Machine-learning estimates, not calculations

formula  functional  remark  ideal work of separation [J/m2]
tetragonal FeNi(101)/hexagonal Zr(10$\bar{1}$0) interface  ML-r²SCAN+rVV10  -  3.83
I4/mmm VNi3(001) on F-43m GaAs(100)  ML-r²SCAN+rVV10  this method failed a lab check: work of separation  3.33